Machine-learning estimates, not calculations

corundum (Al2O3), Be-Cu pair (Be_Al–Cu_i); ML-estimated HSE06 (remark: shallow levels aren't counted); transition level above valence band (+1/0): 3.41 eV